Surrogate-model predictions

ML-predicted HSE06 predicts that C in place of one O atom next to a Cr interstitial in monoclinic ZrO2 [P21/c] (remark: shallow levels aren't counted) has a transition level above valence band (+7/+6) of 2.01 eV.
estimated HSE06 gives the O vacancy paired with interstitial Li in quartz (SiO2) [P3221] (remark: shallow levels aren't counted) a position of the +1/0 level above the VBM of 5.91 eV.